Calculated results with some random noise added

With approximate HSE06, we obtain for the 1NN complex of F at a site normally held by O with the B-on-Be substitution in wurtzite BeO (remark: B_Be–F_O can rearrange into a lower defect) a ε(-1/-2) referenced to the valence band edge of 7.54 eV.
Calculations on a vacancy of Ge next to a vacancy of O in α-quartz GeO2 in P3121 with approximate HSE06 (remark: the host may rearrange around v_Ge–v_O(0); v_Ge–v_O(0) may not be converged; v_Ge–v_O can rearrange into a lower defect) yield a location of ε(0/-2) above the valence band edge of 4.08 eV.
Calculations on a complex of a N_S substitution and Nb in place of one Mo atom in bulk 2H-MoS2 with approximate HSE06 yield a transition level above valence band (-1/-2) of 0.52 eV.
With approximate HSE06, we obtain for C substituting for O paired with Ta in place of one Hf atom in HfO2 in Pca21 a transition level above valence band (-1/-3) of 5.64 eV.
With approximate HSE06, we obtain for the Al vacancy with Ca substituting for Al as its nearest neighbour in corundum (Al2O3) (remark: Ca_Al–v_Al(+2) can rearrange into a lower defect; the host may rearrange around Ca_Al–v_Al(+2); Ca_Al–v_Al(+1) can rearrange into a lower defect; a lower state of Ca_Al–v_Al(+1) may be missing; Ca_Al–v_Al can rearrange into a lower defect) a +2/+1 thermodynamic level (from VBM) of 0.62 eV.
With approximate HSE06, we obtain for substitutional Sn on the Ga site and the C-on-N substitution on neighbouring sites in wurtzite GaN a +1/0 level relative to the VBM of 0.26 eV.
Calculations on the nearest-neighbour configuration of one C atom in an interstitial position and one F atom in an interstitial position in 4H-SiC in P63mc with approximate HSE06 (remark: the host may rearrange around C_i–F_i(0)) yield a ε(0/-1) above the valence band maximum of 2.09 eV.
With approximate HSE06, we obtain for the 1NN complex of one B atom in place of a host Si atom with substitutional C on the Si site in β-Si3N4 a transition level above valence band (-2/-3) of 4.84 eV.
With approximate HSE06, we obtain for the N_O-Zr_Ga pair in beta-Ga2O3 in C2/m a transition level above valence band (+1/0) of 1.23 eV.
With approximate HSE06, we obtain for a vacancy left by a missing N atom paired with O substituting for N at nearest-neighbour distance in Si2N2O in Cmc21 (remark: O_N–v_N(+4) can rearrange into a lower defect; O_N–v_N(+4) may not be converged; at or just beyond a band edge in HSE06) a ε(+4/+2) − E_V of -0.27 eV.
With approximate HSE06, we obtain for a nearest-neighbor pair of substitutional N on the O sublattice and Mg substituting for In in bixbyite In2O3 a +2/+1 level, VBM-referenced of 2.49 eV.
Calculations on zinc substituting for gallium beside substitutional tungsten on the indium sublattice in crystalline InGaZnO4, with Ga and Zn ordered in rows with approximate HSE06 yield a +1/0 level relative to the VBM of 3.17 eV.
Calculations on a nearest-neighbor pair of an O vacancy and a vacancy on the O site in rock-salt MgO with approximate HSE06 yield a transition level above valence band (+4/+3) of 2.14 eV.
With approximate HSE06, we obtain for Ga on As's site next to Sn on Ga's site in ZB GaAs (remark: Ga_As–Sn_Ga(0) can rearrange into a lower defect; Ga_As–Sn_Ga(-1) can rearrange into a lower defect) a thermodynamic charge transition level (0/-1) from the valence band of 0.33 eV.
Calculations on the Al_Si-Hf_Si pair in α-quartz SiO2 in P3221 with approximate HSE06 yield an energy of the 0/-1 transition above the valence band top of 1.87 eV.
Calculations on the C_Si-H_i complex in zinc-blende SiGe in F-43m (an ordered alloy) with approximate HSE06 (remark: C_Si–H_i(-1) can rearrange into a lower defect; C_Si–H_i can rearrange into a lower defect) yield a (0/-1) level measured from the valence band maximum of 0.27 eV.